The numbers that follow are not calculations or measurements: all are machine-learned estimates of what the specified method would give. Some random noise has been added.

[ML-predicted HSE06] The binding energy E_b for neutral pair from neutral constituents (positive = bound) for an Au–N defect pair (Au_i–N_i) in rutile TiO2 is 1.0 eV.
Based on ML-predicted r2SCAN, the energy of segregation (dopant at the optimal interface site minus dopant in the semiconductor) for an interstitial Ni atom at the Mg/Ge (100) interface (remark: an idealized interface) is estimated at about -1.7 eV.
Going by ML-predicted r2SCAN+rVV10, the relaxed work of separation for the interface between Nb (110) and YB-terminated YB2 (11-21) containing 10.4 Mg atoms per square nanometre (remark: this method has passed no lab check, and failed one on pairs that react) should be about 2.3 J m-2.
If ML-predicted HSE06 is used for a substitutional In dopant neighboring vanadium in an interstitial position in Si-I, the resulting binding energy Eb (neutral pair from neutral constituents, energy released on pairing) is 1.7 eV.
The binding energy (positive if they attract) (between neutral defects) that ML-predicted HSE06 assigns to Pt in an interstitial position paired with Y replacing La in hexagonal La<sub>2</sub>O<sub>3</sub> is 1.1 eV.
With ML-predicted r2SCAN, the relaxed work of separation for IrO2 (110) coated with RuAl (110), with Cl at a dose of 6.7e14 cm^-2 at the boundary (remark: not checked against measurements) is 0.32 J m-2.
According to ML-predicted r2SCAN, the best-site segregation energy (interface minus semiconductor interior) for an extra Li atom between lattice sites at the buried interface of Pt-covered Si (111) (remark: an idealized interface) equals -0.8 eV.
Evaluating the dopant segregation energy for a single Sc interstitial at the interface between TaNi2Ga and Si (110) (remark: an idealized interface) with ML-predicted r2SCAN gives -2.62 eV.
Evaluating the segregation energy (energy change on moving the dopant from inside the semiconductor to its most stable interface site) for an interstitial Ru atom at the junction of Ru2Si (Co2Si type) and Ge (110) (remark: an idealized interface) with ML-predicted r2SCAN gives -1.7 eV.
For the binding energy for neutral pair from neutral constituents (> 0 is attractive) of a substitutional Fe dopant next to a substitutional vanadium dopant in Ge, ML-predicted HSE06 yields 2.5 eV.
The ML-predicted HSE06 number for the pairing energy (neutral pair from neutral constituents, energy cost of separating the pair) of Ti at the Zr position paired with Bi at the Zr position in ordered Hf0.5Zr0.5O2 (Pc, an ordered alloy) is 0.79 eV.
If you need the binding energy (positive if they attract) (between neutral defects) for the complex formed by an arsenic dopant on an oxygen site and a copper dopant on a hafnium site (As<sub>O</sub>–Cu<sub>Hf</sub>) in monoclinic hafnia (P2<sub>1</sub>/c, #14), ML-predicted HSE06 gives about 4.1 eV.
Estimated total binding energy (fully separated minus clustered, neutral charge states throughout) for a monovacancy with two N and one S substituted in its first shell in elemental silicon-I (ML-predicted HSE06): about 7.7 eV.
